Task: estimate the ML-r2SCAN+rVV10 result for a Pnma MoGe<sub>2</sub> (001)/P6/mmm VB<sub>2</sub> (10-12) stack.
Answer: work function difference (MoGe<sub>2</sub> minus VB<sub>2</sub>) 0.43 eV

Task: estimate the ML-r2SCAN+rVV10 result for a P6<sub>3</sub>/mmc VP (10-10)/Im-3m Mo (110) stack.
Answer: work function difference (VP minus Mo) 0.24 eV

Q: What does ML-r2SCAN+rVV10 give for a P2<sub>1</sub>2<sub>1</sub>2 Pd<sub>7</sub>Se<sub>4</sub> (010)/Fm-3m Cu (111) stack, coincidence cell 3?
A: The work function difference (Pd<sub>7</sub>Se<sub>4</sub> minus Cu) is 0.07 eV.

Q: What does ML-r2SCAN+rVV10 give for a P-6m2 WN (10-10)/I4<sub>1</sub>/amd YSi<sub>2</sub> (001) stack?
A: The work function difference (WN minus YSi<sub>2</sub>) is 0.57 eV.

Q: What does ML-r2SCAN+rVV10 give for P63/mmc Ti(0001) on Pm-3m VIr3(100)?
A: The work function difference (Ti minus VIr<sub>3</sub>) is -0.55 eV.

Q: What does ML-r2SCAN+rVV10 give for Im-3m Na(100) on Fm-3m ErSb(100)?
A: The work function difference (Na minus ErSb) is -1.42 eV.

Task: estimate the ML-r2SCAN+rVV10 result for an Im-3m Ta (100)/Pbcn W<sub>2</sub>C (111) stack.
Answer: work function difference (Ta minus W<sub>2</sub>C) -0.41 eV

Q: What does ML-r2SCAN+rVV10 give for P63/m Ti3Se4(11-20) on Fm-3m Cu(100), fit 4?
A: The work function difference (Ti<sub>3</sub>Se<sub>4</sub> minus Cu) is -0.29 eV.